formula	symmetry	system	method	remark	result
In$_{0.1875}$Ga$_{0.8125}$As$_{0.5625}$P$_{0.4375}$–GaAs heterointerface on a (001) GaAs$_{0.375}$P$_{0.625}$ substrate	-	-	ML-HSE06+SOC	this method failed a lab check	conduction band lineup (GaAs measured from In$_{0.1875}$Ga$_{0.8125}$As$_{0.5625}$P$_{0.4375}$) -0.02 eV
amorphous Ti43Ta41Al16 oxide	-	-	ML-r2SCAN+rVV10	a learned potential made the glass	density (d) 5.68 g cm⁻³
orthorhombic Ir$_4$RuTe	Cmcm	-	ML-r2SCAN meta-GGA	-	estimated band gap 0.00 eV
rhombohedral Sc$_3$SbTe$_2$	R$\bar{3}$m	(0001) surface	ML-r2SCAN meta-GGA	-	r2SCAN-calculated fluorine adsorption energy ΔE_F -3.09 eV
hexagonal LaHPo	P$\bar{6}$m2	(11$\bar{2}$2) surface	ML-r2SCAN meta-GGA	-	E$_{vac}$ − E$_{VBM}$ 4.45 eV
orthorhombic Sr$_2$Pd$_5$Zn$_5$	Pmmm	-	ML-r2SCAN meta-GGA	-	plasma frequency 4.99 eV
Ir4GaSb	C2/m	-	ML-r2SCAN meta-GGA	-	estimated band gap 0.00 eV
orthorhombic HgCd$_3$Nb$_4$O$_{14}$	Pmna	neutral O-site vacancy (VO), O-rich regime	ML-HSE06 hybrid DFT	-	formation enthalpy 2.10 eV
trigonal Cs$_3$V(O$_2$)$_4$	P3m1	-	ML-r2SCAN meta-GGA	-	static relative permittivity 7.2
Pd2Te3O	C2/m	-	ML-HSE06 hybrid DFT	-	estimated band gap 0.00 eV
PbHf$_x$Ti$_{1-x}$O$_3$ (x = 0.25)–NaNbO$_3$ heterointerface on a (001) SrTiO$_3$ substrate	-	-	an ML model of a dielectric-dependent hybrid+SOC	this method failed a lab check	conduction band lineup (NaNbO$_3$ measured from PbHf$_{0.25}$Ti$_{0.75}$O$_3$) -0.17 eV
InAs$_{1-x}$P$_x$ (x = 0.625)–In$_{0.1875}$Ga$_{0.8125}$As$_{0.25}$Sb$_{0.75}$ heterointerface on a (001) GaSb substrate	-	-	ML-HSE06+SOC	this method failed a lab check	conduction band lineup (In$_{0.1875}$Ga$_{0.8125}$As$_{0.25}$Sb$_{0.75}$ measured from InAs$_{0.375}$P$_{0.625}$) 0.26 eV